# Output of a DFT surrogate for real and hypothetical materials (not calculations)

formula	method	remark	per-atom formation energy [eV atom⁻¹]
amorphous Si58Al31Mg11 oxide	ML-r²SCAN	a learned potential made the glass	-2.97
amorphous Si48Al38Ta14 oxynitride with 14% N	ML-r²SCAN	a learned potential made the glass	-2.67
amorphous 45.3Y₂O₃–43.8SiO₂–10.9Al₂O₃ (mol%)	ML-r²SCAN	a learned potential made the glass	-3.47
amorphous As29S71	ML-r2SCAN+D3	a learned potential made the glass	-0.01
amorphous Se₁₉Te₈₁	ML-r2SCAN+D3	a learned potential made the glass	0.10
amorphous Si54Sr34Mg12 oxynitride with 10% N	ML-r²SCAN	a learned potential made the glass	-2.89
amorphous Al₀.₆₆Mg₀.₃₄O₀.₇₈N₀.₃₆₇	ML-r²SCAN	a learned potential made the glass	-2.36
amorphous Si65Sc18Mg17 oxynitride with 36% N	ML-r²SCAN	a learned potential made the glass	-2.33